Machine-learning estimates, not calculations

1. Hf (0001)/RhSi (110) stack: surrogate r2SCAN+rVV10 (remark: this method has passed no lab check, and failed one on pairs that react) interfacial work of separation 3.9 J/m²
2. PtAl (100) on an AgTaF6 (001) substrate: surrogate r2SCAN+rVV10 (remark: this method failed a lab check: work of separation) interfacial work of separation 1.2 J/m²
3. In (101) on an In6WO12 (0001) substrate: surrogate r2SCAN+rVV10 (remark: this method failed a lab check: work of separation) interfacial work of separation 0.8 J/m²
4. VRh3 (100) on a FePd (101) substrate: surrogate r2SCAN+rVV10 interfacial work of separation 4.3 J/m²
5. Pa-3 PtP2(110) on F-43m LiAlSi(110): surrogate r2SCAN+rVV10 interfacial work of separation 2.4 J/m²
6. Mo (110)/Mg-terminated KMgF3 (001) stack: surrogate r2SCAN+rVV10 (remark: this method failed a lab check: a work of adhesion's change between two substrates) interfacial work of separation 0.6 J/m²
7. TaNi2 (112) on a SnF3 (100) substrate: surrogate r2SCAN+rVV10 (remark: this method failed a lab check: work of separation) interfacial work of separation 2.8 J/m²
8. Pt2Te3 (0001) on a Ta2Se (001) substrate: surrogate r2SCAN+rVV10 interfacial work of separation 0.4 J/m²
9. NbSi2 (10-10) on an InOF (011) substrate: surrogate r2SCAN+rVV10 (remark: this method failed a lab check: work of separation) interfacial work of separation 2 J/m²
10. PdCu3 (110) on a GeS (001) substrate: surrogate r2SCAN+rVV10 (remark: this method failed a lab check: work of separation) interfacial work of separation 1.6 J/m²
11. ZrCl2 (0001) on a K3Sb (10-10) substrate: surrogate r2SCAN+rVV10 interfacial work of separation 0.2 J/m²
12. Ca3WO6 (010) on a KNbO3 (010) substrate: surrogate r2SCAN+rVV10 interfacial work of separation 2.3 J/m²
13. C2/m Ni3Sn4(001) on P4/mmm SrNb4O6(001): surrogate r2SCAN+rVV10 interfacial work of separation 1.1 J/m²
14. Fd-3m Si(110) on P-4m2 Si3Ge(110) [diamond structure (100)]: surrogate r2SCAN+rVV10 interfacial work of separation 2.7 J/m²
15. Nb (110)/WSi-terminated W5Si3 (110) stack: surrogate r2SCAN+rVV10 (remark: this method has passed no lab check, and failed one on pairs that react) interfacial work of separation 4.8 J/m²
16. Al (111)/PtSi (011) stack: surrogate r2SCAN+rVV10 (remark: this method has passed no lab check, and failed one on pairs that react) interfacial work of separation 2.1 J/m²
17. Os (0001)/YAlO3 (010) stack: surrogate r2SCAN+rVV10 (remark: this method failed a lab check: a work of adhesion's change between two substrates) interfacial work of separation 2.2 J/m²
18. TaN (11-20) [P-62m] on a MnO2 (100) substrate: surrogate r2SCAN+rVV10 (remark: this method failed a lab check: work of separation) interfacial work of separation 2.3 J/m²
19. NbIr3 (110) on a LiH (100) substrate: surrogate r2SCAN+rVV10 (remark: this method failed a lab check: work of separation) interfacial work of separation 2.8 J/m²
20. MgAu (111) on a MgPd (110) substrate: surrogate r2SCAN+rVV10 interfacial work of separation 2.1 J/m²
21. P4/mmm SrNb4O6(001) on P63/mmc Zr(0001): surrogate r2SCAN+rVV10 interfacial work of separation 2.3 J/m²
22. VIr3 (110) on a TaN (10-10) [P-62m] substrate: surrogate r2SCAN+rVV10 interfacial work of separation 4.9 J/m²
23. Na (110) on a BeSe (110) substrate: surrogate r2SCAN+rVV10 (remark: this method failed a lab check: work of separation) interfacial work of separation 0.5 J/m²
24. NiB (010) on an α-W (111) substrate: surrogate r2SCAN+rVV10 interfacial work of separation 4.1 J/m²